Estimated by a model fitted to DFT

With ML-r²SCAN+rVV10, we obtain for a hexagonal NbAu2(11-20)/cubic BAs(110) junction (remark: this method failed a lab check: work of separation) an ideal work of separation of 2.43 J/m2.
Calculations on a cubic ZrIr3(111)/CsCl-type NdCd(111) junction with ML-r²SCAN+rVV10 yield an ideal work of separation of 3.72 J/m2.
Calculations on a cubic TiN(100)/hexagonal VB2(10-12) junction with ML-r²SCAN+rVV10 yield an ideal work of separation of 3.49 J/m2.